Estimates, from a fitted model

compound | ML-estimated energy gap [eV]
W₀.₉₅V₀.₀₅S₂ is 1.94
LiIn(GeSe₃)₂ is 2.25
SnS₀.₈₆Se₀.₁₄ is 1.06
RbAsS2 is 2.41
Cu2MnO4 is 1.18
Al₀.₀₉Ga₀.₉₁As is 1.52
YMnVO₅ is 1.82
SrCu2GeO4 is 2.26
CrGa₅Pb₄O₁₂ is 2.67
K₂P₂H₅C₅S₂O₈ is 4.97
Cs3Bi0.17Sb1.83Br9 is 2.48
LiGa0.49In0.51Te2 is 1.81
K3P2S11 is 2.84
Cs₂Sn(LiS₂)₂ is 3.21
Ho(InSe₂)₃ is 1.15
Lu₀.₅Ga₀.₅PO₄ is 6.57
TlCu₀.₄Ag₁.₆S₂ is 0.98
LiCdCO₃ is 4.30
K₃AgS₁₃ is 2.33
Ga₀.₉₄Al₀.₀₆Cl₃ is 5.63
SrPd₂Br₂O₂ is 1.39
Tl₂Sn₀.₉Cr₀.₁As₂S₆ is 1.60
CeBr₄ is 2.86
orthorhombic CrTeBr (Pmmn) is 0.98
Be₂.₇Mg₀.₃N₂ is 4.61
AgCr₅Se₈ is 0.74
GeSnPd2O7 is 1.86
BaAl₂SiS₆ is 4.05
Nb0.97Ta0.03AgSe2O7 (Cmcm) is 3.07
CsFePO₄ is 3.22
Ag3SI0.7Br0.3 is 1.01
Ca₀.₅Sr₀.₅Cd₂P₂ is 1.45